{"formula": "SrZrO3", "sg": "Pnma, no. 62", "case": "(110) facet", "xc": "ML-r2SCAN meta-GGA", "surface energy per unit area [J/m^2]": 1.31}